Properties predicted by machine learning for materials that may not exist (not simulated directly)

Calculations on CaTe2IrO7 in R-3 with ML-DFT (r2SCAN) yield a maximum spin moment within an atomic sphere of 0.38 μ_B.

With ML-DFT (r2SCAN), we obtain for Tb2AuAl6Si4 in R-3m, rhombohedral a cell volume per atom of 19.7 Å³/atom.